Estimated by a model fitted to DFT

P-3m1 PdTe2(0001) on Fd-3m YIr2(111) / ML-estimated r2SCAN+rVV10 / separation work: 2.4 J/m^2
P4/mmm TiAl(001) on I4/mcm Ta2B(101) / ML-estimated r2SCAN+rVV10 / separation work: 4.89 J/m^2
P63mc CdS(0001)A on R-3m Sb2Te2Se(0001) / ML-estimated r2SCAN+rVV10 / separation work: 0.22 J/m^2
Ca (001) in contact with Pd-ended PdCoO$_{2}$ (0001) / ML-estimated r2SCAN+rVV10 (remark: this method has passed no lab check, and failed one on pairs that react) / ideal work of separation (W$_{sep}$): 3.47 J/m^2
Y$_{2}$C (0001) (R$\bar{3}$m) covered by Ta$_{3}$B$_{2}$ (100) (P4/mbm) / ML-estimated r2SCAN+rVV10 / separation work: 2.96 J/m^2
Li (110) (Im$\bar{3}$m) covered by CoGe (100) (C2/m) / ML-estimated r2SCAN+rVV10 / separation work: 2.35 J/m^2
Ga (100) (Cmce) covered by W$_{2}$B (101) (I4/mcm) / ML-estimated r2SCAN+rVV10 / separation work: 3.35 J/m^2
Fm-3m Th(100) on Immm Nb3B4(001) / ML-estimated r2SCAN+rVV10 / separation work: 3.34 J/m^2